Calculated results with some random noise added

compound; space group; case; functional; remark; result
TiO2; I41/amd; Ta migration by the interstitial mechanism, anatase, charge +5; approximate r2SCAN; In r2SCAN a form with the displaced host atom further from the guest, or the host further rearranged, lies up to 0.3 eV below the lowest compact form; migration barrier for 3D diffusion 2.34 eV
bixbyite Y₂O₃; -; V_{Y}-mediated Be_{Y} diffusion, 4- charge state; approximate r2SCAN; The guest and the vacancy have formal charges of one sign, so they may repel, and be kept together only by the definition; migration barrier for 3D diffusion 2.66 eV
SiC; P63mc; H migration by the interstitial mechanism, 4H, charge -1; approximate HSE06; -; (0 0 1) in-plane migration barrier 2.2 eV
wurtzite GaN; -; V_{N}-mediated P_{N} diffusion, 1+ charge state; approximate r2SCAN; -; migration barrier for 3D diffusion 4.55 eV
wurtzite AlN; -; V_{Al}-mediated Sn_{Al} diffusion, 2- charge state; approximate r2SCAN; -; (0 0 1) in-plane migration barrier 2.65 eV
corundum Al₂O₃; -; Ruᵢ migration, 2+ charge state; approximate HSE06; At the highest saddle the closed shell isn't the lowest electronic state; Em along [0 0 1] 4.74 eV
wurtzite BeO; -; Nᵢ migration, 3- charge state; approximate r2SCAN; -; migration barrier for 3D diffusion 2.72 eV
zinc-blende ZnS; -; Mgᵢ migration, 2+ charge state; approximate HSE06; -; migration barrier for 3D diffusion 0.87 eV
hexagonal La₂O₃; -; V_{La}-mediated Si_{La} diffusion, 2- charge state; approximate r2SCAN; The lowest form's or the saddle's largest moves, in the smaller cell and then in HSE06, add up to over 0.8 Å, so HSE06's value is less sure; (0 0 1) in-plane migration barrier 2.11 eV
rhombohedral YOF; -; Nᵢ migration, 3- charge state; approximate r2SCAN; "In r2SCAN a form with the displaced host atom further from the guest, or the host further rearranged, lies up to 0.5 eV below the lowest compact form; In r2SCAN the search met a form with two or more host atoms on other elements' sites, 1.3 eV under the path's top"; (0 0 1) in-plane migration barrier 2.5 eV
bcc Mo; -; Bᵢ migration; approximate r2SCAN; -; migration barrier for 3D diffusion 1.64 eV
wurtzite ZnO; -; Beᵢ migration, 2+ charge state; approximate r2SCAN; -; (0 0 1) in-plane migration barrier 0.78 eV